Surrogate-model predictions for real and hypothetical materials (not simulated directly):

Q: What does ML-r2SCAN meta-GGA give for intermetallic Ru2PdAg8 (C2/m)?
A: The largest spin moment within a sphere is 0.81 μB.

Q: What does ML-r2SCAN with HSE06 band edges give for a H_i center in SrYGa3O7 (strontium yttrium gallium oxide) (Cmm2) (growth conditions giving the lowest defect formation energy) (remark: further charges may be stable)?
A: The formation energy with Fermi level at valence band top (charge +1) is -2.20 eV.

Task: estimate the ML-r2SCAN+rVV10 result for AcLuO2Se (Cmcm).
Answer: estimated least direct gap 2.96 eV

Task: estimate the ML-r2SCAN+rVV10 shifted to the HSE06 gap result for Br15Hf3I10O10Zr2 (P21).
Answer: refractive index at long wavelengths 2.18

Q: What does ML-r2SCAN+rVV10 give for RhSe2Ta2W (P-6m2)?
A: The isochoric specific heat at 298 K is 0.175 J/(g K).

Task: estimate the ML-r2SCAN+U shifted to the HSE06 gap result for Mg4O5P (I4/m).
Answer: refractive index at 589 nm (along c) 1.96

Q: What does ML-r2SCAN meta-GGA give for Rb2Y2CeO6 (rubidium yttrium cerium oxide) (C2/m)?
A: The distance to the next conduction band is 0.23 eV.

Q: What does ML-r2SCAN with HSE06 band edges give for a V3Pd/6H-SiC(000-1) Schottky contact (remark: this method failed a lab check)?
A: The hole barrier is 1.95 eV.

Task: estimate the ML-r2SCAN meta-GGA result for C3H12Ag2Br2P6O3 (P2/c).
Answer: r2SCAN gap without the coupling 3.40 eV

Q: What does ML-r2SCAN meta-GGA give for SnAs2 (tin arsenide) (C2/m)?
A: The interband ε2 (1.25 eV) is 10.7.

Task: estimate the ML-r2SCAN shifted to the HSE06 gap result for C2N2S (P63/mmc).
Answer: birefringence at 589 nm 0.72

Q: What does ML-r2SCAN+rVV10 and r2SCAN give for SSe5Sr6 (C2/m)?
A: The hole polaron mass is 1.14 m_e.